To the reader: each result here is what a machine-learned model estimates the named functional would give, not a calculation or measurement. Some random noise has been added.

This section concerns the Al(111)/Ti-ended Mn5Si3-type Ti5Si3(0001) boundary decorated with Ti at 0.57 monolayer coverage (remark: this method has passed no lab check, and failed one on pairs that react), whose relaxed interfacial work of separation in ML-estimated r2SCAN+rVV10 is 3.20 J/m².
Result for the Sn(100)/rock salt-type VC(001) boundary decorated with 3.9e14 atoms/cm² of Al (remark: this method has passed no lab check, and failed one on pairs that react), ML-estimated r2SCAN+rVV10 level, work of adhesion (energy per area to part the interface into relaxed surfaces, leaving the impurity where the energy is lower): 1.7 J/m².
ML-estimated r2SCAN predicts the relaxed separation energy per unit area for Sn(100) on FeB-type TiSi(001) with C at a coverage of 0.25 ML where the two meet (remark: not checked against measurements) to be about 1.10 J/m2.
The ML-estimated r2SCAN+rVV10 number for the relaxed film-substrate work of separation of Au(111)/rock salt-type NbN(001) with 9.4 O atoms per square nanometre between film and substrate (remark: this method has passed no lab check, and failed one on pairs that react) is 0.7 J/m².
For reference, the ML-estimated r2SCAN+rVV10 relaxed separation energy per unit area for B-ended ScB2(0001) (aluminium diboride structure) coated with CoAl(110), with S at a dose of 1.4e15 cm^-2 at the boundary (remark: this method has passed no lab check, and failed one on pairs that react) is 2.68 J/m2.
